Estimates, from a fitted model

ML-estimated heat of formation [eV/atom]:
sodium samarium titanium oxide (NaSmTi2O6), -3.31
Pt4Rh, 0.03
manganese cadmium iridium sulfide (MnCdIrS6), -0.55
platinum carbide (PtC2), 0.34
Ta3Se8, -0.77
vanadium mercury oxide (VHgO3), -1.77
NbSiSbS3, -0.79
LaTeBr, -2.01
ordered RbSe0.5S1.5, -0.84
iron niobium vanadium selenide (Fe0.297Nb0.033VSe2), -0.81
Rb6Ho21Se34Cl, -2.04
Zn0.982Cr1.8054Mo0.2006Al0.004O4, -2.25
silver sodium sulfide (AgNaS), -0.70
Sn0.997S0.1Se0.9, -0.45
RbSrF3, -3.67
Zr2Ag6B2Pd3O13, -1.55
BeGe2, 0.00
holmium yttrium cobalt oxide (Ho0.7Y0.3CoO2.985), -2.65
CsH2BrO3, -0.77
zirconium manganese tantalum oxide (Zr2Mn4Ta2O13), -2.90
rubidium titanium oxide (Rb2Ti3O7), -3.05
GeB, 0.04
potassium tantalum arsenide (K3Ta2As11) (space group P21/c), -0.41
Mg5Pb3 (space group P63/mcm), -0.14
Sb3Te5 (space group P-1), -0.11
C10BrN13, 0.50
K3InSeICl3, -1.67
AlH2C2BrNF3, -1.40
Hf-Ir compound HfIr, -0.98
potassium aluminum hydride (K3AlH6), -0.32
EuMgClO2, -3.07
TeGe0.7475Sn0.2491 (space group Fm-3m), -0.22